Crystal  Space group  Functional  Remark  Predicted E<sub>gap</sub> [eV]
Pr<sub>3</sub>TeO<sub>6</sub>F<sub>3</sub>  I-42m  ML-HSE06 hybrid DFT  4f levels left out  4.96
Al<sub>7</sub>Ga<sub>8</sub>InAg<sub>15</sub>KTe<sub>32</sub>  P1  ML-HSEsol  -  1.50
RhPSe<sub>2</sub>O<sub>2</sub>  R-3m  ML-HSE06 hybrid DFT  -  1.90
V<sub>2</sub>Ge<sub>7</sub>O<sub>10</sub>  P2<sub>1</sub>/m  ML-HSE06 hybrid DFT  -  1.69
Rb<sub>2</sub>TcCO<sub>7</sub>P  P2<sub>1</sub>/m  ML-HSE06 hybrid DFT  -  3.06
BiTi<sub>2</sub>O  Immm  ML-HSE06 hybrid DFT  -  0.00
CrLi<sub>3</sub>Na<sub>2</sub>O<sub>4</sub>  P2<sub>1</sub>  ML-HSE06 hybrid DFT  -  4.16
Co<sub>5</sub>V<sub>2</sub>Si<sub>2</sub>Se<sub>3</sub>  C2  ML-HSE06 hybrid DFT  -  0.28
ordered InS<sub>0.5</sub>Se<sub>1.5</sub>  P1  ML-HSE06 hybrid DFT  -  1.35
InKAs<sub>2</sub>O<sub>7</sub>  P-1  ML-HSE06 hybrid DFT  -  4.74
SnF<sub>4</sub>  Pa-3  ML-HSE06+D3  -  5.67
BaIn<sub>2</sub>P<sub>4</sub>O<sub>14</sub>  P-1  ML-HSE06 hybrid DFT  -  6.16
CsIO<sub>3</sub>  R3m  ML-HSE06+D3  -  4.25
KSi<sub>3</sub>P<sub>2</sub>  C2/m  ML-HSE06 hybrid DFT  -  1.35
HgOSeF  P2<sub>1</sub>/m  an ML model of an optimally tuned hybrid with spin-orbit coupling  -  4.06
SnSc<sub>2</sub>Te<sub>5</sub>  P-31m  ML-HSE06 hybrid DFT  -  0.00